ZrC on top of ZnSe(001) by ML-r2SCAN meta-GGA → energy per unit interface area -0.09 J/m^2
rhombohedral Bi2Te3(0001) on a rhombohedral RbTmO2(10-14) substrate by ML-r²SCAN+rVV10 with HSE06 band edges (remark: 4f levels left out) → valence-band edge of Bi2Te3 above that of RbTmO2 0.18 eV
(041)-oriented Ga5Si surface (space group Cmmm, No. 65) by ML-r2SCAN meta-GGA → work function 4.23 eV
TiRu–a-Al2O3 interface by ML-r2SCAN meta-GGA (remark: a learned potential made the glass) → unrelaxed W_sep 2.82 J/m^2
Ag2Pt (space group Immm, No. 71) by ML-r²SCAN+rVV10 → shear modulus G 48.3 GPa
MgTi–a-SiO2 interface by ML-r2SCAN meta-GGA (remark: a learned potential made the glass) → unrelaxed W_sep 1.36 J/m^2
Al3CsGeSb2 (space group Ama2, No. 40), temperature: 300 by ML-r2SCAN meta-GGA → κ_L (avg., isotopically pure, 300 K, r2SCAN-BTE) 1.49 W m⁻¹ K⁻¹
non-crystalline Ge–As–Te–Se (24 at.% Ge, 26 at.% As, 33 at.% Te and 17 at.% Se) by an ML model of a learned potential → density (d) 4.89 g/cm3
Hf3Eu3Sb4 (space group P-6m2, No. 187) by ML-r2SCAN meta-GGA → estimated E_g 0.00 eV
Ag(001) on K-ended KMgF3(001) (cubic perovskite structure) by ML-r²SCAN+rVV10 (remark: this method failed a lab check) → ideal work of separation (W_sep) 0.30 J/m^2
CdAg2SiSe3S (space group Cm, No. 8), substitutional bismuth impurity at the sulfur site (BiS) by ML-r²SCAN+rVV10 with HSE06 band edges (remark: further charges may be stable) → acceptor level (0/−) above E_v 0.99 eV
CrTiCaS4 (space group Ima2, No. 46), T = 300 K by ML-r2SCAN meta-GGA → lattice contribution to thermal conductivity in the isotopically pure limit 2.46 W m⁻¹ K⁻¹